ML-r²SCAN+rVV10 gives PbNaIn2Br6 [R3] an electron mass (in the ab plane) of 2.25 m_e.
ML-r²SCAN+rVV10 predicts that BaThCl6 [R-3m] has an electron mass (in the ab plane) of 15.0 m_e.